Surrogate-model predictions

## 4H-SiC, Mg_C–V_C pair in the -2 charge state
surrogate r2SCAN results
migration barrier: 4.34 eV

## baddeleyite (ZrO2), Nb on Zr's site next to Se on O's site
ML-estimated HSE06 results
stabilization energy of the pair in Nb_Zr(+1) + Se_O(+4) → Nb_Zr–Se_O(+5): -0.47 eV

## 2H-WSe2 (P63/mmc), complex of the O interstitial and a single H interstitial at nearest-neighbour separation
ML-predicted HSE06 results
defect-pair binding energy for H_i(+1) + O_i(-2) → H_i–O_i(-1): 1.41 eV

## bixbyite In2O3, vacancy on the oxygen site paired with a chromium interstitial
ML-predicted HSE06 results
remark: shallow levels aren't counted
+5/+4 level relative to the VBM: 0.82 eV

## silicon, single Pd atom replacing Si and Pd at a site normally held by Si on neighbouring sites
estimated HSE06 results
fixed-charge binding energy (q = 0): 1.27 eV

## α-Al2O3 (R-3c), one Fe atom in place of a host Al atom as a nearest neighbour of C at a site normally held by O
estimated HSE06 results
remark: shallow levels aren't counted
transition level above valence band (+3/+2): 2.16 eV

## beta-Ga2O3 (C2/m), Sr on Ga's site next to interstitial Cr
surrogate HSE06 results
remark: shallow levels aren't counted
+3/+2 level relative to the VBM: 0.24 eV

## bixbyite Sc2O3, Cu replacing a Sc atom paired with F in place of one O atom
estimated HSE06 results
binding energy associated with Cu_Sc(-2) + F_O(-1) → Cu_Sc–F_O(-3): 0.58 eV

## bulk hexagonal BN, O on N's site next to Ti on B's site
ML-predicted HSE06 results
energy released by the reaction O_N(+1) + Ti_B(-1) → O_N–Ti_B(0): 2.91 eV

## monoclinic HfO2, Mn atom occupying a Hf site next to a Cu atom at an interstitial site
estimated HSE06 results
remark: shallow levels aren't counted
-2/-4 level below the conduction band minimum: 0.1 eV

## hexagonal GaN, single Li interstitial next to the Y_Ga substitutional defect
surrogate HSE06 results
pair binding energy at total charge +1: 0.11 eV

## hexagonal lanthanum oxide, interstitial vanadium complexed with a F-on-O substitution
surrogate HSE06 results
binding energy of the complex (positive if bound) for neutral defects: 0.67 eV